Surrogate-model predictions for materials that may not exist (not simulated directly).

Cl5 Cs2 F1 Hf1 (I4mm)
functional: ML-r2SCAN+rVV10
phonon free energy at 600 K: -204 meV per atom

Ba2LuVO6 (Cmc21)
functional: ML-DFT-r2SCAN
phonon free energy at 600 K: -92 meV per atom

Bi1 In7 K2 (P4mm)
functional: ML-DFT-r2SCAN
phonon free energy at 600 K: -267 meV per atom

As3 B2 Ga1 (I-4m2)
functional: ML-r2SCAN+rVV10
phonon free energy at 600 K: -59 meV per atom

K1 O8 V5 (Cm)
functional: ML-DFT-r2SCAN
phonon free energy at 600 K: -35 meV per atom

Ag3 La3 O8 Ti1 (C2/m)
functional: ML-DFT-r2SCAN
phonon free energy at 600 K: -108 meV per atom

Hf1 S1 Se1 (P2_1/m)
functional: ML-DFT-r2SCAN
phonon free energy at 600 K: -158 meV per atom

Ca3 Mo1 O6 (P2_1/c)
functional: ML-DFT-r2SCAN
phonon free energy at 600 K: -56 meV per atom

B2 C2 Mg1 (Cmce)
functional: ML-DFT-r2SCAN
phonon free energy at 600 K: 67 meV per atom

As2 In4 Se3 (P-6m2)
functional: ML-r2SCAN+rVV10
phonon free energy at 600 K: -201 meV per atom

Sc8 Sn2 Te1 (C2/m)
functional: ML-DFT-r2SCAN
phonon free energy at 600 K: -164 meV per atom

Co1 Ni1 S10 Sn3 Zr1 (Pm)
functional: ML-r2SCAN+rVV10
phonon free energy at 600 K: -124 meV per atom

MgSe (P3221)
functional: ML-r2SCAN+rVV10
phonon free energy at 600 K: -150 meV per atom

Co3 Ge3 Rh1 Sn3 Te6 (R-3)
functional: ML-DFT-r2SCAN
phonon free energy at 600 K: -176 meV per atom

C15H11BrN2O (P-1)
functional: ML-r2SCAN+rVV10
phonon free energy at 600 K: 139 meV per atom

Mn2 O15 Pt1 Ru1 Zr4 (C2/c)
functional: ML-r2SCAN+U
phonon free energy at 600 K: -38 meV per atom

Co1 S3 Y1 (Pnma)
functional: ML-DFT-r2SCAN
phonon free energy at 600 K: -104 meV per atom

Al4 Ca1 Mn1 Ni3 W1 (Cmcm)
functional: ML-DFT-r2SCAN
phonon free energy at 600 K: -114 meV per atom

Na8Li16Bi6Pd3O30 (I222)
functional: ML-DFT-r2SCAN
phonon free energy at 600 K: -57 meV per atom

Ba3Cu2O5 (Pna21)
functional: ML-r2SCAN+U
phonon free energy at 600 K: -116 meV per atom

Dy2HfS5 (Pnma)
functional: ML-DFT-r2SCAN
phonon free energy at 600 K: -134 meV per atom

Ge1 Hf1 (Pnma)
functional: ML-DFT-r2SCAN
phonon free energy at 600 K: -162 meV per atom

Sn4FeGe12 (Im-3m)
functional: ML-DFT-r2SCAN
phonon free energy at 600 K: -186 meV per atom

Cl1 Fe1 O1 (Pmmn)
functional: ML-r2SCAN+rVV10
phonon free energy at 600 K: -80 meV per atom